{"compound": "K2SrNpS4", "space_group": "P2/m", "method": "ML-r2SCAN+rVV10", "electron effective mass [m0]": 7}
{"compound": "Mo2C on ZnTe(001)", "method": "ML-DFT-r2SCAN", "interfacial energy [J m-2]": 1.8}
{"compound": "BeSiAs2", "space_group": "Pna21, no. 33", "system": "v_As", "method": "ML-r2SCAN with HSE06 band edges", "remark": "further charges may be stable", "(0/1−) thermodynamic transition level above the valence band edge [eV]": 1.0}
{"compound": "amorphous Ag54Si46", "method": "ML-DFT-r2SCAN", "remark": "a learned potential made the glass", "zero-frequency dielectric constant": 19}
{"compound": "C18H8B2N4S4", "space_group": "P-1", "system": "(110) surface", "method": "ML-r2SCAN+rVV10", "ionization potential [eV]": 5.5}
{"compound": "PtIrTi2", "space_group": "P4/mmm, no. 123", "method": "ML-DFT-r2SCAN", "plasma frequency ωp [eV]": 5.1}
{"compound": "a-Zr16.9La10.6W5.6O66.8", "method": "ML-r2SCAN+rVV10", "remark": "a learned potential made the glass", "E-modulus [GPa]": 95}
{"compound": "iodine in silver at 700 K", "method": "ML-DFT-r2SCAN", "grain boundary segregation free energy [eV]": -0.6}
{"compound": "Rh5Mo (1 5 1) surface", "space_group": "Cmmm, no. 65", "method": "ML-DFT-r2SCAN", "E_surf [J m-2]": 2.6}
{"compound": "PdRhSi", "space_group": "Pnma, no. 62", "system": "pair of Rh_Pd and Pd_Rh antisite defects, charge: 0", "method": "ML-DFT-r2SCAN", "close anti-site pair energy [eV]": 0.5}
{"compound": "HfPbTl2F8", "space_group": "I-4, no. 82", "method": "ML-PBE0", "ion-clamped dielectric constant": 2.9}
{"compound": "Ca5V3O12(O2)", "space_group": "P63/m", "system": "at 300 K", "method": "ML-DFT-r2SCAN", "κ_lat without phonon-isotope scattering [W/(m K)]": 1.4}
{"compound": "GaSnF7", "space_group": "Cm, no. 8", "method": "ML-DFT-HSE06", "predicted band-gap energy [eV]": 5.7}
{"compound": "GaCuF5", "space_group": "P-1, no. 2", "method": "ML-DFT-r2SCAN", "effective hole mass [m0]": 17}
{"compound": "Mn2LaBaS5", "space_group": "P4/mmm, no. 123", "method": "ML-DFT-r2SCAN", "bulk modulus B [GPa]": 61}
{"compound": "In0.5Al0.25Ga0.25As/HgxZn1−xSe (x = 0.5), (001) orientation, at the in-plane lattice constant of InP", "method": "ML-HSE06 + SOC", "remark": "this method failed a lab check", "conduction band discontinuity ΔEc (positive if higher in the second layer) [eV]": -0.5}
{"compound": "BiSc2BaBTe3S4", "space_group": "P-1, no. 2", "method": "ML-r2SCAN+rVV10", "bulk modulus B [GPa]": 32}
{"compound": "a-Si15Sn12.7Ge5.7O66.7", "method": "ML-r2SCAN+rVV10", "remark": "a learned potential made the glass", "formation energy [eV atom⁻¹]": -2.2}
{"compound": "Y8Ge5", "space_group": "Amm2, no. 38", "method": "ML-DFT-r2SCAN", "ΔHf [eV atom⁻¹]": -0.9}
{"compound": "MnTeNb2O7", "space_group": "P21/c, no. 14", "method": "ML-r2SCAN+U", "predicted band-gap energy [eV]": 1.9}
{"compound": "K4Si2GeRh2Se11", "space_group": "P1", "method": "ML-r2SCAN+rVV10", "ΔHf [eV atom⁻¹]": -0.8}
{"compound": "Be(0001)/Ta-terminated tungsten carbide-structured TaN(0001) stack", "method": "ML-r2SCAN+rVV10", "remark": "this method failed a lab check", "separation work [J m-2]": 5.0}
{"compound": "ScSbO4 (1 1 0) surface", "space_group": "I41/amd, no. 141", "method": "ML-DFT-r2SCAN", "E_surf [J m-2]": 0.9}
{"compound": "ZnMn3N (1 1 1) surface", "space_group": "Pm-3m, no. 221", "method": "ML-DFT-r2SCAN", "Ead of H using r²SCAN [eV]": -0.8}